ML estimates for possibly hypothetical materials.

ML-r2SCAN gives a (0 0 1)-oriented surface of Sr3InGe3BiRh8 (Pmmm, orthorhombic) a surface energy of 1.06 J/m2.

ML-HSE06 with spin–orbit coupling gives GaAs0.875Sb0.125/HgS on InP(001) (remark: this method failed a lab check) a hole barrier from the first layer into the second of 0.76 eV.

ML-r2SCAN+rVV10 gives Cs3K2NaCu2S4 (Cmce) an electron effective mass of 0.51 m_e.

ML-r2SCAN predicts that Ca9Al9In3Ge5Pt4 (C2/m, monoclinic) has a plasma frequency of 2.62 eV.

ML-r2SCANh predicts that RbIn3O5 (P21, monoclinic) (remark: without LO-TO splitting) has a highest zone-center phonon of 668 cm-1.

ML-r2SCAN+rVV10 predicts that ordered Li2Hg0.5Cd0.5SnS4 (P-4, tetragonal) has an electron effective mass of 0.34 m_e.

ML-r2SCAN+rVV10 with HSE06 band edges gives Cmc21 Si2N2O(110) covered by P63/mmc Nb2GaC(0001) (remark: this method failed a lab check) an electron barrier of 3.34 eV.

ML-r2SCAN+rVV10 gives Mg5GaPt4 (C2/m, monoclinic) an estimated band gap of 0.00 eV.

ML-r2SCAN+rVV10 predicts that a film of P4/mmm TiAl(110) on P21/m HfSe3(101) (remark: this method failed a lab check) has a work of separation of 2.03 J/m².

ML-r2SCAN gives NaGa2Cl7 (P-1, triclinic) an estimated band gap of 4.83 eV.

ML-r2SCAN with HSE06 band edges gives Si_Ge in BeGeSe2 (I-42d, tetragonal) (growth conditions most conducive to defect formation) (remark: further charges may be stable) a formation energy with Fermi level in mid gap of 0.92 eV.

ML-r2SCAN+D3 predicts that amorphous As29Ge8Se44Te19 (remark: a learned potential made the glass) has a formation energy of -0.02 eV/atom.

ML-r2SCAN with HSE06 band edges predicts that Cl_S in GeS2 (I-42d, tetragonal) (remark: further charges may be stable) has a transition level above valence band (+1/0) of 2.09 eV.

ML-r2SCAN gives amorphous Fe68P7Si13Ta12 (remark: a learned potential made the glass) a density of 8.68 g/cm³.

ML-r2SCAN gives a (11-20)-oriented surface of Sr3Y4O9 (P6322, hexagonal) a surface energy of 1.07 J/m2.

ML-r2SCAN with HSE06's shift predicts that melt-quenched amorphous La18.5Hf11.7Ta5.3O64.5 (remark: a learned potential made the glass; this method failed a lab check) has an estimated Tauc gap of 5.20 eV.

ML-HSE06 predicts that amorphous As38Ge12Se40Te10 (remark: a learned potential made the glass) has an estimated gap without tail states of 1.93 eV.

ML-r2SCAN predicts that amorphous SiO2/HfO2 with a mixed-oxide dipole layer (75% Gd, 25% Dy) (remark: a learned potential made the glass; this method failed a lab check; the HfO2 is largely crystalline) has a threshold shift of -0.433 V.

ML-r2SCAN+rVV10 with HSE06 band edges predicts that the La-terminated La2SiO5(010)–Cd(0001) interface has an electron barrier of 2.31 eV.

ML-BEEF-vdW, on RPBE's structures predicts that a (0001)-oriented surface of BHf4N3 (P63/mmc, hexagonal) has an adsorption energy of N by BEEF-vdW of -2.55 eV.

ML-r2SCAN+rVV10 gives the (20-1) surface of Ra2Ba2O(O2)3 (P2/m) an ionization potential of 3.64 eV.

ML-r2SCAN gives the (100) surface of Sn5Ta7 (C2/m) a work function of 4.54 eV.

ML-r2SCAN+rVV10 with HSE06 band edges gives Sc(0001) on GeO2(110) (rutile structure) an electron barrier of 0.29 eV.

ML-r2SCAN+rVV10 predicts that Sc2GeTe4 (C2) has an electron effective mass of 0.48 m_e.

ML-r2SCAN+rVV10 gives Mo3H4SeO14 (P21/m, monoclinic) a bulk modulus of 32.4 GPa.

ML-r2SCAN predicts that LuBePd3 (Cmcm, orthorhombic) has a plasma frequency of 4.57 eV.

ML-HSE06 with spin–orbit coupling gives AlxGa1−xP (x = 0.0625)/AlAs0.125P0.4375Sb0.4375 (substrate: InP(001)) (remark: this method failed a lab check) an electron barrier from the first layer into the second of 0.27 eV.

ML-r2SCAN gives Ba2Cu2SnP (Cmc21, orthorhombic) a shear modulus of 24.3 GPa.

ML-HSE06 gives Mn_Sc in Er6Sc3Al5Ga10O36 (C2/c, monoclinic) (remark: further charges may be stable; 4f levels left out) a transition level above valence band (+1/0) of 1.62 eV.

ML-r2SCAN with hybrid band edges predicts that amorphous Lu0.9Al0.1O1.5 on monolayer MoTe2 (remark: a learned potential made the glass; this method failed a lab check) has an electron barrier of 2.57 eV.

ML-r2SCAN predicts that Zn2Sb (P3m1, trigonal) has an estimated band gap of 0.00 eV.

ML-r2SCANh gives Al9P7N10 (P6122, hexagonal) an estimated band gap of 1.62 eV.